Estimated by a model fitted to DFT

ML-r2SCAN+rVV10 run on P63/mmc Ru(0001) on P213 RhSi(111) finished: work of separation W_sep = 4.03 J/m^2
ML-r2SCAN+rVV10 run on cubic Nb₃Sn(100)/orthorhombic Y₃TaO₇(010) junction (remark: this method failed a lab check: work of separation) finished: work of separation W_sep = 1.67 J/m^2